# Output of a DFT surrogate for materials that may not exist (not simulated directly)

orthorhombic B4ClH8P [Pbcn] | ML-r2SCAN+rVV10 | hole mass 4.6 m_e
Be2V(PO4)2 [P21/c] | ML-r2SCAN+U | hole mass 37 m_e
Ag6Ge4Te2O15 [Ima2] | ML-r2SCAN+rVV10, without spin-orbit coupling, averaged at 300 K, over all directions | mean hole effective mass mh* 5.0 m_e
tetragonal Br6C16F40O5Sr4 [I-4] | ML-r2SCAN+rVV10 | hole mass 28.2 m_e
trigonal MnS2Zn [P3m1] | ML-r2SCAN+rVV10 | hole mass 1.82 m_e
monoclinic As2FrO8Ta [C2/m] | ML-r²SCAN | hole mass 5.4 m_e
triclinic C22H18CuN10O14Se4 [P-1] | ML-r2SCAN+rVV10 | hole mass 13.5 m_e
triclinic Ni2O3Sb [P-1] | ML-r2SCAN+U | hole mass 1.84 m_e
monoclinic CuFeInO4 [P21/m] | ML-r²SCAN | hole mass 3.18 m_e
tetragonal O6Sc2Sr3 [I4/mmm] | an ML model of a calculation of effective masses (r2SCAN on HSE06's structure, without spin-orbit coupling) | mean hole effective mass mh* 1.38 m_e
orthorhombic C6H5ClIN [P212121] | ML-r2SCAN+rVV10 | hole mass 5.5 m_e
BaSr2Al2P4 [C2/m] | ML-r2SCAN+rVV10 | hole mass 0.67 m_e
monoclinic H2ILaO2 [P21/m] | ML-r2SCAN+rVV10 | hole mass 1.05 m_e
trigonal LiO3Pd2 [P-3m1] | ML-r²SCAN | hole mass 2.46 m_e
tetragonal Ca6S5Se [I-4m2] | ML-r²SCAN | hole mass 0.87 m_e
monoclinic CoGeOS [Cm] | ML-r²SCAN | hole mass 1.50 m_e
TiV2O7 [Cmmm] | ML-r2SCAN+U | hole mass 2.58 m_e
Mg2ZnS3 [Imm2] | ML-r²SCAN | hole mass 1.17 m_e
monoclinic La3O12TaTi4 [Pm] | ML-r2SCAN+U | hole mass 4.0 m_e
cubic AlF10Fr7 [Pm-3m] | ML-r²SCAN | hole mass 2.97 m_e
tetragonal Br2CrCs2F4 [I4/mmm] | ML-r2SCAN+U+rVV10 | hole mass 3.6 m_e
tetragonal Br5InRb2 [I4mm] | ML-r2SCAN+rVV10 | hole mass 2.16 m_e
orthorhombic Ca2Cu2Ga2HfS8 [Imm2] | ML-r2SCAN+rVV10 | hole mass 1.09 m_e
tetragonal Ac2H4S2Sr [I4/mmm] | ML-r2SCAN, averaged at 300 K, over all directions | mean hole effective mass mh* 0.52 m_e